Estimated by a model fitted to DFT

m-HfO2, complex of a P atom occupying a Hf site and Sr on the Hf site | estimated HSE06 | charge-neutral pair binding energy: 4.25 eV